Output of a DFT surrogate for real and hypothetical materials (not simulated directly)

ML-PBEsol+U run on monoclinic SrW2O6 (C2/m) finished: static relative permittivity = 14
ML-r2SCAN+U, with PBEsol's ε∞ run on Gd2MgO4 (P-3m1) finished: static relative permittivity = 18
ML-r2SCAN meta-GGA run on Ac2MgSiN4 (P21/m) finished: static relative permittivity = 31
ML-r2SCANh run on triclinic Na4UCdS4O2 (P-1) finished: static relative permittivity = 11
ML-r2SCAN meta-GGA run on C14H20N2O4 (C2/c) finished: static relative permittivity = 3.9
ML-r2SCAN meta-GGA run on orthorhombic MgLu2O4 (Imma) finished: static relative permittivity = 13
ML-r2SCAN meta-GGA run on monoclinic dysprosium disilicate (Dy2Si2O7) (P21/c) finished: static relative permittivity = 10
ML-r2SCAN and r2SCAN+rVV10 run on orthorhombic Cs2LiAlAs2 (Ibam) finished: static relative permittivity = 11
ML-r2SCANh run on orthorhombic ordered In0.4Ga0.6As (Pnnm) finished: static relative permittivity = 16
ML-r2SCAN+U, with HSE06's ε∞ run on rhombohedral Si8O13 (R-3) finished: static relative permittivity = 5.5
ML-r2SCAN and r2SCAN+rVV10 run on hexagonal Ca3GaAs3 (P63/m) finished: static relative permittivity = 14
ML-r2SCAN meta-GGA run on monoclinic PbPd2F8 (C2) finished: static relative permittivity = 8
ML-r2SCAN meta-GGA run on monoclinic Al3GaGe4As8 (Cm) finished: static relative permittivity = 12
ML-r2SCAN+U and HSE06 run on MnGaAlO4 (Cmcm) finished: static relative permittivity = 9
ML-r2SCAN+U, with HSE06's ε∞ run on monoclinic Cs4MnMo3O12 (Cc) finished: static relative permittivity = 8
ML-r2SCAN and r2SCAN+rVV10 run on tetragonal cesium tetrachloroplatinate (Cs2PtCl4) (P4/mmm) finished: static relative permittivity = 4.4
ML-PBEsol+U run on Sr5Co3CuOF3 (Cc) finished: static relative permittivity = 18
ML-PBEsol+U run on rhombohedral NaInTe2 (R-3m) finished: static relative permittivity = 21
ML-r2SCANh run on monoclinic Mg3Sc2N4 (C2/c) finished: static relative permittivity = 22
ML-r2SCAN+rVV10, with HSE06's ε∞ run on CrMo2AuSe2S7 (Pmmn) finished: static relative permittivity = 10
ML-r2SCAN and HSE06 run on green phase Gd211 finished: static relative permittivity = 20
ML-r2SCAN and r2SCAN+rVV10 run on CaI2 (P-62m) finished: static relative permittivity = 7
ML-r2SCAN and r2SCAN+rVV10 run on orthorhombic BaLaCuTe3 (Cmcm) finished: static relative permittivity = 15
ML-r2SCAN and r2SCAN+rVV10 run on rhombohedral Ta3Cu6Ag3Te6Se4S2 (R3m) finished: static relative permittivity = 8